Neural-network predictions for real and hypothetical materials (not simulated directly)

TaScO3S (space group P2_1/c), (102) face, from the bulk band edges / ML-HSE06 / ionization potential: 7.0 eV
Ra3CoIrO6 (space group R-3c), (11-20) surface, from the bulk band edges / ML-HSE06 / ionization potential: 2.7 eV
Fe3Ba4Se10 (space group P2_1/c), (111) face, from the bulk band edges / ML-r²SCAN+rVV10 / ionization potential: 4.8 eV
CaGdThP3O12 (space group P1), (01-2) face, from the bulk band edges / ML-r²SCAN / ionization potential: 7.6 eV
FeCaOSe (space group Pnma), (001) face, from the bulk band edges / ML-r²SCAN / ionization potential: 3.8 eV
VSr3O5 (space group P4/ncc), (001) face, from the bulk band edges / ML-r²SCAN / ionization potential: 2.0 eV
ordered Ba0.5Ca0.5HfO3 (space group I4mm), (110) face, from the bulk band edges / ML-HSE06 / ionization potential: 5.8 eV
InLiN (space group P-3m1), (01-13) face, from the bulk band edges / ML-HSE06 / ionization potential: 4.0 eV
AuCsBr4 (space group C2/c), (111) face, from the bulk band edges / ML-r²SCAN+rVV10 / ionization potential: 6.8 eV
AlScF6 (space group R-3), (01-12) face, from the bulk band edges / ML-r²SCAN / ionization potential: 11.3 eV
BrIO3 (space group R3m), (11-20) face, from the bulk band edges / ML-HSE06 / ionization potential: 7.5 eV
BaOF (space group C2/m), (100) face, from the bulk band edges / ML-HSE06 / ionization potential: 5.7 eV